These calculated values have been blurred a little, so none is exact.

In the approximate r2SCAN with HSE06 band edges description of WSi$_{2}$ in contact with BeTe(110) (remark: this method failed a lab check: a barrier's change between two contacts on one III–V crystal; this method failed a lab check: a barrier's change between two nitrides or other such compounds on Si or Ge), the electron barrier is about 1.7 eV.
Note on Pm-3n V3Sb(110) on F-43m SiGe(110) (remark: this method failed a lab check: a barrier's change between two metals on one substrate): electron barrier with approximate r2SCAN+rVV10 with HSE06 band edges is about 0.6 eV.
What does approximate r2SCAN+rVV10 with HSE06 band edges give for the electron barrier of hexagonal Nd(0001) on a rhombohedral Sr$_{3}$P$_{2}$O$_{8}$(0001) substrate (remark: this method failed a lab check: a barrier's change between two metals on one substrate; 4f levels left out)? 2.07 eV.
Approximate r2SCAN with HSE06 band edges electron barrier for Zr2Si on 3C-SiC(110) (remark: this method failed its lab check): 0.37 eV.
When Pm-3m LaZn(111) on P63/mmc Sc2O2S(0001) (remark: this method failed a lab check: a barrier's change between two metals on one substrate) is treated with approximate r2SCAN+rVV10 with HSE06 band edges, the electron barrier is 0.46 eV.
When NbMnGe on 4H-SiC(0001) (remark: this method failed its lab check) is treated with approximate r2SCAN with HSE06 band edges, the electron barrier is 1.2 eV.
Within approximate r2SCAN with HSE06 band edges, the electron barrier for Ti3SiC2 on InGaAs2(001) (remark: this method failed a lab check: a barrier's change between two contacts on one III–V crystal; this method failed a lab check: a barrier's change between two nitrides or other such compounds on Si or Ge) comes to about 0.1 eV.
Note that the approximate r2SCAN+rVV10 with HSE06 band edges electron barrier for orthorhombic V$_{2}$B$_{3}$(010) on a cubic ZrO$_{2}$(111) substrate (remark: this method failed a lab check: a barrier's change between two metals on one substrate) is 1.78 eV.
Our approximate r2SCAN+rVV10 with HSE06 band edges estimate of the electron barrier for cubic YPt$_{3}$(111) on a trigonal SnS$_{2}$(0001) substrate (remark: this method failed a lab check: a barrier's change between two metals on one substrate) is 0.4 eV.
Modelling amorphous Sr$_{0.6}$Si$_{0.4}$O$_{1.02}$N$_{0.25}$ on a GaN substrate (remark: a learned potential made the glass; this method failed a lab check: barrier for electrons) with approximate r2SCAN with hybrid band edges, one finds that the electron barrier is 2.02 eV.
Density functional theory with approximate r2SCAN+rVV10 with HSE06 band edges puts the electron barrier for Pt3Sn(111) on Si2N2O(010) (sinoite structure) at about 4.9 eV.
The approximate r2SCAN+rVV10 with HSE06 band edges prediction for the electron barrier of Pd(001) bonded to HfO$_{2}$(101) (tetragonal zirconia structure) is 2.8 eV.
In approximate r2SCAN with HSE06 band edges, the electron barrier associated with WNi$_{4}$ in contact with N-terminated diamond(100) (remark: this method failed its lab check) is 2.7 eV.
Method: approximate r2SCAN with HSE06 band edges; property: electron barrier; structure: MoNi3 on AlGaAs2(110) (remark: this method failed its lab check); value: about 1.0 eV.
The entry for cubic LaZn(100) on a tetragonal NdSF(001) substrate (remark: this method failed a lab check: a barrier's change between two metals on one substrate; 4f levels left out) records the approximate r2SCAN+rVV10 with HSE06 band edges electron barrier as -0.13 eV.
